# Machine-learning estimates for known or invented materials

When Mg3NiTe4 (P-43m, no. 215) (at 300 kelvin) is calculated with ML-r2SCAN+rVV10, the frequency below which phonons contribute 90% of κ_L is 74.7 cm^-1. We ran ML-r2SCAN+rVV10 on Al2Fe7AgTe4Au2 (I-42m, no. 121) and found that its reflectance (λ = 650 nm) is 47.4 %. When RbNa2I3O12 (I41/a) is calculated with ML-DFT (r2SCAN), the effective hole mass for density of states calculations is 19.6 m₀. When Hf3In4Ga2Ni4Ir2 (Cmmm) is calculated with ML-DFT (r2SCAN), the Fermi-surface rms average of v_F is 3.80 ×10⁵ m/s. We ran ML-HSE06+SOC on the In0.625Ga0.375As0.4375P0.5625/InP heterojunction on a (001) InP substrate and found that its estimated energy gap of the first layer is 1.01 eV. We ran ML-DFT (r2SCAN) on a (100)-oriented Y8Ti2Ga3Se4S4 surface (I-4m2, no. 119) and found that its half the trace of the surface stress tensor (tensile positive) is 0.99 N/m. When Pt2LiIn (P4/mmm, no. 123) is calculated with ML-DFT (r2SCAN), the θ_D (from mean phonon frequency) is 317 K. We ran ML-DFT (r2SCAN) on Y3Mg3RhPd2 (P-62m) and found that its P-wave velocity V_P is 4.40 km/s. When La on Ca's site in Ca4SiN4 (P21/c) is calculated with ML-hybrid DFT (HSE06) (remark: further charges may be stable), the donor level (+/0) below E_c is 0.06 eV. We ran ML-DFT (r2SCAN) on Mg4Zr12CuSi28Sn3 (P31m) and found that its ε″(633 nm) is 24.7. When SrLaPd2 (Amm2) is calculated with ML-DFT (r2SCAN), the hyperbolic bandwidth is 0.000 eV. We ran ML-r2SCAN+rVV10 shifted to the HSE06 gap on K2AtBrF2 (Cc) and found that its photon energy at which the direct absorption coefficient reaches 10 μm⁻¹ is 4.70 eV. When Fm-3m CaTe(100) on R-3m YOF(0001) is calculated with ML-r2SCAN+rVV10 with HSE06 band edges, the conduction-band edge of the film above that of the substrate is -1.05 eV. We ran ML-DFT (r2SCAN) on LaGaIn (P63/mmc) and found that its ratio of absorption cross-section to particle volume for a small sphere suspended in water at wavelengths of 700 to 1350 nm is 4.62 μm²/μm³. When interstitial zinc in ZnBeSe2 (Pna21, no. 33) (at the defect's most favorable μ limit) is calculated with ML-r2SCAN with HSE06 band edges (remark: further charges may be stable), the energy of formation for net charge -1 with the electron chemical potential at the VBM is 6.50 eV. When ZnMn2Te4 (I41/amd, no. 141) is calculated with ML-r2SCAN+rVV10, the Fermi-surface rms average of v_F is 4.01 ×10⁵ m/s. When Sb2Cu3Au2 (C2/m, no. 12) is calculated with ML-DFT (r2SCAN), the solar absorptivity of the opaque material is 33.7 %. We ran ML-r2SCAN+rVV10 on K2CeSb2S6 (C2/m, no. 12) (at 300 kelvin) and found that its lattice part of the thermal conductivity along c is 0.80 W m⁻¹ K⁻¹. When InRuO2 (C2/m, no. 12) is calculated with ML-r2SCAN+U, the E is 134 GPa. We ran ML-DFT (r2SCAN) on Y3MnAl3Ru2Pt2 (P-6m2, no. 187) and found that its reflection dip wavelength λ_dip is 497 nm. We ran ML-DFT (r2SCAN) on CuRhCS4 (Imma, no. 74) and found that its vibrational contribution to the free energy at 50 K is 59.2 meV atom⁻¹. We ran ML-r2SCAN+rVV10 shifted to the HSE06 gap on Rb2Ag2HfTe4 (P4122) and found that its static index of refraction (electronic only) is 2.50. We ran ML-r2SCAN with HSE06 band edges on Sn on B's site in NdAl(BO3)2 (R-3) (in the growth that favours it most) (remark: further charges may be stable) and found that its energy of formation for net charge -1 with the electron chemical potential at the VBM is 6.75 eV. When Na2Zn2O5 (Pna21, no. 33) is calculated with ML-DFT (r2SCAN), the maximum thickness-shear electromechanical coupling coefficient k² is 3.0 %. We ran ML-DFT (r2SCAN) on CsSc3Cl10 (Pmma, no. 51) and found that its m_e* along c is 6.5 m₀. When SrNiCuAu (R3m, no. 160) is calculated with ML-DFT (r2SCAN), the Poisson coefficient is 0.320. When titanium replacing silicon in silicon carbide (F-43m, no. 216) (at the defect's most favorable μ limit) is calculated with ML-r2SCAN with HSE06 band edges (remark: further charges may be stable), the energy of formation for net charge 0 with the electron chemical potential at the VBM is 2.50 eV. We ran ML-DFT (r2SCAN) on Hf6GaIrPt (C2221, no. 20) and found that its reflectance (λ = 650 nm) is 55.8 %. When PdVS3F (P1) is calculated with ML-r2SCAN+rVV10, the abs((N_↑ − N_↓)/(N_↑ + N_↓)) at E_F is 2.2 %. We ran ML-r2SCAN+rVV10 on Sr2GaPS5 (Pnma, no. 62) and found that its E is 54 GPa. When a strontium antisite on the calcium site in ordered CsSr0.5Ca0.5Sb (P-4m2, no. 115) (at the defect's most favorable μ limit) is calculated with ML-r2SCAN with HSE06 band edges (remark: further charges may be stable), the energy of formation for net charge 0 with the electron chemical potential at the VBM is 0.06 eV. We ran ML-r2SCAN+U on NbPtO4 (Cmmm, no. 65) and found that its ratio of absorption cross-section to particle volume for a small sphere suspended in water at wavelengths of 400 to 700 nm is 9.3 μm²/μm³.